{"formula": "RbAlSiO4", "sg": "P21/c", "case": "(010) surface", "xc": "ML-r2SCAN+rVV10", "E_surf [J/m²]": 1.08}
{"formula": "Zr2Fe3Co(0001)", "sg": "R-3m", "xc": "ML-r²SCAN", "E_surf [J/m²]": 2.43}
{"formula": "ScCu3Al2", "sg": "P-3m1", "case": "(0001) surface", "xc": "ML-r²SCAN", "E_surf [J/m²]": 1.47}
{"formula": "Cr4Sb7Se", "sg": "R3", "case": "(3-1-21) surface", "xc": "ML-r²SCAN", "E_surf [J/m²]": 0.68}
{"formula": "HfP2S6(010)", "sg": "Fdd2", "xc": "ML-r2SCAN+rVV10", "E_surf [J/m²]": 0.23}
{"formula": "Ti28Si21Pt3", "sg": "I4/mmm", "case": "(100) surface", "xc": "ML-r²SCAN", "E_surf [J/m²]": 2.05}
{"formula": "Co8Ni3Pt9(001)", "sg": "I4/mmm", "xc": "ML-r²SCAN", "E_surf [J/m²]": 1.80}
{"formula": "Zr4Mo7TeSe32(110)", "sg": "P1", "xc": "ML-r²SCAN", "E_surf [J/m²]": 0.18}